Formula & Space group & Functional & Bulk modulus B [GPa] \\
\hline
TiNi3Ga2 & P63/mmc & ML-r²SCAN & 174 \\
Si3Ni4Pd2O12 & I4/mmm & ML-r²SCAN+rVV10 & 176 \\
Sr2Zn3In & P63/mmc & ML-r²SCAN & 42.4 \\
YSb4Te2 & R-3m & ML-r²SCAN & 25.7 \\
Nd4CuAl3O12 & P-1 & ML-r²SCAN & 197 \\
BaCuAl & P4/mbm & ML-r²SCAN+rVV10 & 29.8 \\
K5Rb5Y4Mg6Bi10 & P-1 & ML-r²SCAN+rVV10 & 18.3 \\
Ba4Ta2O9 & P-3c1 & ML-r²SCAN+rVV10 & 94 \\
PbBiO4 & Pca21 & ML-r²SCAN+U & 112 \\
Y4Rh3Ag & P4/mmm & ML-r²SCAN & 102 \\
Mg2Sb(VO4)2 & P21/c & ML-r²SCAN+U & 101 \\
Co8MnAl7O32 & Cm & ML-r²SCAN+U+rVV10 & 182 \\